Surrogate-model predictions

GeO2 (P42/mnm), In migration by the interstitial mechanism, rutile, charge +3 / surrogate r2SCAN / migration barrier 0.58 eV